Surrogate-model predictions

Crystal  Method  Remark  Work of separation [J/m²]
O-terminated PdCoO$_2$(0001) with a Ca(001) overlayer  surrogate r²SCAN+rVV10  this method has passed no lab check, and failed one on pairs that react  4.91
BaWO$_4$(001) with a Cr(110) overlayer  surrogate r²SCAN+rVV10  this method failed a lab check: a work of adhesion's change between two substrates  1.4
P63/mmc Mo2GaC(0001) on P-3m1 SnSe2(0001)  surrogate r²SCAN+rVV10  this method failed a lab check: work of separation  3.48
P6222 NbGe2(0001) on P2/c LuTaO4(010)  surrogate r²SCAN+rVV10  this method failed a lab check: work of separation  0.81
ScAl$_3$(111)/CuAl$_2$(110) stack  surrogate r²SCAN+rVV10  -  2.36
Mn$_3$Ga(001)/Ca$_3$WO$_6$(010) stack  surrogate r²SCAN+rVV10  this method failed a lab check: work of separation  1.65
NbTe$_4$(110)/LiC(101) stack  surrogate r²SCAN+rVV10  this method failed a lab check: work of separation  0.23
I4/mmm BaO2(110) on P21/m V2O5(001)  surrogate r²SCAN+rVV10  -  0.56
RuAl$_2$(111)/In$_2$Ge$_2$O$_7$(010) stack  surrogate r²SCAN+rVV10  -  2.85
NbN(110) with an Ir(111) overlayer  surrogate r²SCAN+rVV10  this method has passed no lab check, and failed one on pairs that react  4.1
Fm-3m KCl(100) on F-43m InSb(100)  surrogate r²SCAN+rVV10  -  0.3
ZrSe$_3$(001)/CaWO$_4$(001) stack  surrogate r²SCAN+rVV10  -  0.3
Bi$_{12}$SiO$_{20}$(110)/RbI(110) stack  surrogate r²SCAN+rVV10  -  0.56
Li$_2$Se(110)/LaYO$_3$(110) stack  surrogate r²SCAN+rVV10  -  0.75
I4/mmm Rb2HgO2(001) on R-3m NaYS2(0001)  surrogate r²SCAN+rVV10  -  0.74
Rh(111)/Pt$_2$B(10$\bar{1}$0) stack  surrogate r²SCAN+rVV10  -  4.14
Hf(0001) on Sr-ended SrZrO3(010) (orthorhombic perovskite structure)  surrogate r²SCAN+rVV10  this method failed a lab check: a work of adhesion's change between two substrates  1.33
Ba(110) on Mo2N(001) (anti-anatase structure)  surrogate r²SCAN+rVV10  this method has passed no lab check, and failed one on pairs that react  1.63
Cmcm Pd3S(110) on Fm-3m PbTe(110)  surrogate r²SCAN+rVV10  this method failed a lab check: work of separation  1.77
TaC(001) with a Cd(0001) overlayer  surrogate r²SCAN+rVV10  this method has passed no lab check, and failed one on pairs that react  1.13
CuAl(11$\bar{2}$)/PbSe(110) stack  surrogate r²SCAN+rVV10  this method failed a lab check: work of separation  1.2
IrGe$_4$(10$\bar{1}$1)/AuSn$_4$(010) stack  surrogate r²SCAN+rVV10  -  1.12
Fm-3m Ac(111) on Pm-3n W(100)  surrogate r²SCAN+rVV10  -  3.39
Ti$_3$AlN(110)/Pd$_4$Se(100) stack  surrogate r²SCAN+rVV10  -  5.19